Estimates, from a fitted model

For each compound: ML-estimated dielectric constant; ML-estimated Knoop hardness [GPa]; ML-estimated bulk modulus [GPa]; ML-estimated thermal conductivity [W m⁻¹ K⁻¹]
Ge6Cl10O7, 4.8 1.8 12.5 2.18
CrBiAs2O6, 16 4.1 57 1.43
SnH6SeO7, 7.3 1.4 27.8 1.61
N3.12VS3.76Se0.24, 7.8 1.5 17.6 2.32
SrMn2(IO4)2, 11 3.5 53 1.12
Na5Ag9MoI4O20, 10 1.8 43.1 0.54
KTaLu6S12, 15 3.6 58 1.64
Sr5Ta4S15, 39 2.5 55 0.78
Be0.08Mg0.92O, 10 9 164 17.1
Ca3LaNb3O12 (R-3m), 35 7.0 128 1.37
SnCl0.92Br0.08, 27 0.72 25.0 0.67
EuFe3B4O12, 14 11 165 6.2
MoSrSe2O8 (Pmc2_1), 15 3.1 43.5 1.23
Mn2ClO4 (Pnma), 9 5.5 56 3.59
Ba2Sr0.84Zn0.16WO6, 23 6.5 113 1.61
KGdO2, 13 3.5 80 4.79